Compound & Symmetry & Method & Electron density of states mass [m_e] \\
\hline
cubic Ru1 S2 & Pa-3 & ML-r2SCAN & 0.5 \\
monoclinic H18 O20 Zr1 & P2$_1$/c & ML-r2SCAN+rVV10 & 12 \\